Crystal, Theory, Remark, Result
RuB2(001) [Pmmn]/HfO2(111) [Fm-3m] stack, ML-r2SCAN+rVV10 with HSE06 band edges, this method failed a lab check, n-type Schottky barrier 1.82 eV
Re(0001) on top of SrMoO4(001) (scheelite structure), ML-r2SCAN+rVV10 with HSE06 band edges, -, n-type Schottky barrier 0.97 eV
"Se-Te-Ge glass (42 at.% Te and 6 at.% Ge, balance Se)", ML-r2SCAN+rVV10, a learned potential made the glass, E-modulus 16.1 GPa
boron yttrium silicon oxide glass (B0.55Y0.29Si0.16O1.58), ML-r2SCAN+rVV10, a learned potential made the glass, formation energy relative to the pure elements -3.04 eV atom⁻¹